# Predictions of a model fitted to DFT for possibly hypothetical materials

Task: estimate the ML-r2SCAN+rVV10 result for Cd3HgSe4 [P-43m].
Answer: Poisson's ratio (μ) 0.384

Q: What does ML-r2SCAN meta-GGA give for Ir$_2$TiSn [No. 156]?
A: The Poisson's ratio (μ) is 0.361.

Task: estimate the ML-r2SCAN meta-GGA result for ordered ScIn$_{0.5}$Ga$_{0.5}$ [No. 123].
Answer: Poisson's ratio (μ) 0.263

Q: What does ML-r2SCAN+rVV10 give for Ag4TcTe4 [I-42m]?
A: The Poisson's ratio (μ) is 0.392.

Q: What does ML-r2SCAN meta-GGA give for ScNi5Si2 [Immm]?
A: The Poisson's ratio (μ) is 0.300.

Task: estimate the ML-r2SCAN+U result for Ba3Mn2TiO9 [P63/mmc].
Answer: Poisson's ratio (μ) 0.245

Q: What does ML-r2SCAN meta-GGA give for Tc$_2$NiPt$_6$ [No. 69]?
A: The Poisson's ratio (μ) is 0.328.

Q: What does ML-r2SCAN meta-GGA give for GaNi$_4$V$_3$ [No. 139]?
A: The Poisson's ratio (μ) is 0.330.

Q: What does ML-r2SCAN meta-GGA give for Y$_2$MgSi$_6$Ge$_4$ [No. 166]?
A: The Poisson's ratio (μ) is 0.232.

Q: What does ML-r2SCAN meta-GGA give for BaLa$_6$Mn$_2$ [No. 12]?
A: The Poisson's ratio (μ) is 0.254.

Task: estimate the ML-r2SCAN+rVV10 result for K$_2$Rb$_2$SnF$_6$ [No. 1].
Answer: Poisson's ratio (μ) 0.312

Q: What does ML-r2SCAN meta-GGA give for SrInH$_5$ [No. 62]?
A: The Poisson's ratio (μ) is 0.258.

Q: What does ML-r2SCAN meta-GGA give for In$_2$Ga$_9$Al [No. 123]?
A: The Poisson's ratio (μ) is 0.423.

Q: What does ML-r2SCAN meta-GGA give for ScV$_3$Ru$_8$ [No. 156]?
A: The Poisson's ratio (μ) is 0.346.

Task: estimate the ML-r2SCAN meta-GGA result for YIr$_4$Au [No. 216].
Answer: Poisson's ratio (μ) 0.336

Q: What does ML-r2SCAN+rVV10 give for Cs9LiP6 [P63/mmc]?
A: The Poisson's ratio (μ) is 0.290.

Q: What does ML-r2SCAN meta-GGA give for Sc$_{18}$Al$_6$CN$_2$ [No. 139]?
A: The Poisson's ratio (μ) is 0.217.

Task: estimate the ML-r2SCAN meta-GGA result for K$_2$RbZn$_3$F$_9$ [No. 1].
Answer: Poisson's ratio (μ) 0.308

Task: estimate the ML-r2SCAN meta-GGA result for Fe5CoSi2 [Pbam].
Answer: Poisson's ratio (μ) 0.305

Task: estimate the ML-r2SCAN meta-GGA result for Sr3Ag2Mn2P4 [P-3m1].
Answer: Poisson's ratio (μ) 0.243

Q: What does ML-r2SCAN meta-GGA give for V$_3$CSb [No. 63]?
A: The Poisson's ratio (μ) is 0.292.

Task: estimate the ML-r2SCAN meta-GGA result for ordered LaP$_{0.75}$As$_{0.25}$ [No. 65].
Answer: Poisson's ratio (μ) 0.239

Q: What does ML-r2SCAN meta-GGA give for Fe$_6$Ac$_2$O [No. 225]?
A: The Poisson's ratio (μ) is 0.340.

Task: estimate the ML-r2SCAN meta-GGA result for LaMg$_2$Si$_2$NiPt$_3$ [No. 189].
Answer: Poisson's ratio (μ) 0.336